ML-HSE06 hybrid DFT gives orthorhombic SrAgVO4 (221) in Pmma (from the bulk band edges) an IP of 7.06 eV.

ML-r2SCAN meta-GGA gives the (110) surface of Nd2US5 in Pnma (from the bulk band edges) (remark: 4f levels left out) an IP of 4.63 eV.

ML-HSE06 hybrid DFT predicts that orthorhombic ordered Cd0.2Zn0.8Te0.8S0.2 (100) in Imm2 (from the bulk band edges) has an IP of 5.68 eV.

ML-HSE06 hybrid DFT gives monoclinic BaLaSbO5 (100) in P21/c (from the bulk band edges) an IP of 5.54 eV.

ML-r2SCAN meta-GGA predicts that the (130) surface of AgSnO(AsO4) in C2/c (from the bulk band edges) has an IP of 6.59 eV.

ML-r2SCAN+U+rVV10 predicts that monoclinic C4H12N2O10P2Ni2 (10-1) in P21/m (from the bulk band edges) has an IP of 6.17 eV.

ML-HSE06 hybrid DFT predicts that the (111) surface of Rb2GeF6 in Fm-3m (from the bulk band edges) has an IP of 9.64 eV.

ML-r2SCAN meta-GGA predicts that orthorhombic Sr2Mn3O3Se2 (100) in Pbam (from the bulk band edges) has an IP of 3.87 eV.

ML-HSE06 hybrid DFT predicts that rhombohedral Ba3Ca3PtO12 (10-11) in R-3 (from the bulk band edges) has an IP of 4.81 eV.

ML-HSE06 hybrid DFT gives monoclinic CsAsO2S (001) in C2 (from the bulk band edges) an IP of 6.04 eV.

ML-r2SCAN meta-GGA gives orthorhombic Fe3O3N (110) in Pnma (from the bulk band edges) an IP of 5.46 eV.

ML-HSE06 hybrid DFT gives monoclinic OCl4 (20-1) in P21/c (from the bulk band edges) an IP of 7.71 eV.

ML-r2SCAN+U predicts that the (111) surface of Zn3CrAg2Pd2O10 in P2/m (from the bulk band edges) has an IP of 5.69 eV.

ML-HSE06 hybrid DFT predicts that monoclinic SiSbP (001) in P21 (from the bulk band edges) has an IP of 5.11 eV.

ML-HSE06 hybrid DFT predicts that the (100) surface of ZnV2O6 in Ccce (from the bulk band edges) has an IP of 9.55 eV.

ML-r2SCAN+U gives cubic NiMo2O7 (100) in Pa-3 (from the bulk band edges) an IP of 9.09 eV.

ML-r2SCAN+rVV10 predicts that orthorhombic Cs2S2 (110) in Pbam (from the bulk band edges) has an IP of 2.76 eV.

ML-HSE06 hybrid DFT predicts that triclinic ZnCoP2O7 (001) in P-1 (from the bulk band edges) has an IP of 8.42 eV.

ML-HSE06 hybrid DFT gives triclinic CoSb2F12 (011) in P-1 (from the bulk band edges) an IP of 10.49 eV.

ML-HSE06 hybrid DFT predicts that trigonal Sr2H3Cl (0001) in P-3m1 (from the bulk band edges) has an IP of 5.23 eV.

ML-r2SCAN meta-GGA gives triclinic Mg5Nb4O15 (2-10) in P1 (from the bulk band edges) an IP of 7.58 eV.

ML-HSE06 hybrid DFT predicts that the (20-3) surface of Co2O3 in C2/m (from the bulk band edges) has an IP of 7.55 eV.

ML-HSE06 hybrid DFT predicts that monoclinic LaAsO4 (11-1) in C2/c (from the bulk band edges) has an IP of 6.99 eV.

ML-HSE06 hybrid DFT predicts that monoclinic Gd3YFe4O12 (100) in Pm (from the bulk band edges) has an IP of 6.55 eV.